# Properties predicted by machine learning for materials that may not exist (not simulated directly)

With ML-r2SCAN meta-GGA, we obtain for Fe5Ge3 [Cmcm] an electrical resistivity at 300 K of 70 micro-ohm cm.
With ML-r2SCAN meta-GGA, we obtain for Tl2Rb5F [P-3m1] an electrical resistivity at 300 K of 78 micro-ohm cm.